At the ML-r2SCAN+rVV10 level, I4/mcm Ta2Ni(101) on P31c Ge3N4(10-10) (remark: this method failed a lab check) shows a work of separation (WoS) of 4.17 J m-2.
At the ML-r2SCAN+U level, a single V ↔ Ti site swap in Ti3V10O16 (space group Pm-3n, no. 223) (charge: 0) shows a total energy change on exchanging the positions of two nearby atoms of 0.84 eV.